monoclinic CoNd₂SrS₅ (#8), 300 K | ML-r2SCAN meta-GGA | isotopically pure lattice thermal conductivity: 1.0 W/(m K)